Q: What does ML-r2SCAN meta-GGA give for CsK<sub>2</sub>RbPb<sub>2</sub>O<sub>6</sub> (1 1 0) (C2/c, #15) (from the bulk band edges)?
A: The ionization energy is 4.04 eV.

Q: What does ML-r2SCAN meta-GGA give for P<sub>8</sub>IrOs<sub>3</sub> (1 0 0) (Pmm2, #25) (from the bulk band edges)?
A: The ionization energy is 5.25 eV.

Q: What does ML-HSE06 hybrid DFT give for Ca<sub>4</sub>BiAsO (1 1 0) (I4mm, #107) (from the bulk band edges)?
A: The ionization energy is 2.69 eV.

Q: What does ML-r²SCAN+rVV10 give for Ag2RuCl6(010) (P-1, #2) (from the bulk band edges)?
A: The ionization energy is 6.55 eV.

Q: What does ML-r²SCAN+rVV10 give for Pd<sub>4</sub>Se<sub>3</sub>S (0 0 1) (P-1, #2) (from the bulk band edges)?
A: The ionization energy is 5.60 eV.

Task: estimate the ML-HSE06 hybrid DFT result for the (0001) surface of AgLuSe2 (R-3m) (from the bulk band edges).
Answer: ionization energy 4.72 eV

Task: estimate the ML-HSE06 hybrid DFT result for the (120) surface of Cr2LaO7F (Cmmm) (from the bulk band edges).
Answer: ionization energy 9.16 eV

Q: What does ML-r2SCAN meta-GGA give for KScO<sub>2</sub> (10-14) (R-3m, #166) (from the bulk band edges)?
A: The ionization energy is 4.24 eV.

Q: What does ML-r²SCAN+rVV10 give for the (001) surface of Li3SbSe4 (Pmn21) (from the bulk band edges)?
A: The ionization energy is 6.07 eV.

Q: What does ML-r2SCAN meta-GGA give for KTi3NbO9(010) (Pmn2_1, #31) (from the bulk band edges)?
A: The ionization energy is 6.26 eV.

Task: estimate the ML-r2SCAN meta-GGA result for the (010) surface of Ca2VO4Cl (Pbcm) (from the bulk band edges).
Answer: ionization energy 7.38 eV

Task: estimate the ML-r²SCAN+rVV10 result for the (110) surface of Tl2PdCl6 (Fm-3m) (from the bulk band edges).
Answer: ionization energy 7.42 eV

Q: What does ML-HSE06 hybrid DFT give for Ho<sub>3</sub>GaO<sub>6</sub> (0 1 0) (Cmc2<sub>1</sub>, #36) (from the bulk band edges) (remark: 4f levels left out)?
A: The ionization energy is 7.92 eV.

Q: What does ML-r²SCAN+rVV10 give for In<sub>3</sub>AlSb<sub>4</sub> (1 0 0) (P-43m, #215) (from the bulk band edges)?
A: The ionization energy is 4.57 eV.

Task: estimate the ML-r2SCAN meta-GGA result for GdSbO<sub>4</sub> (1 1 0) (C2/c, #15) (from the bulk band edges).
Answer: ionization energy 5.81 eV

Task: estimate the ML-r2SCAN meta-GGA result for BaNdCuS<sub>3</sub> (0 1 2) (Pnma, #62) (from the bulk band edges) (remark: 4f levels left out).
Answer: ionization energy 4.68 eV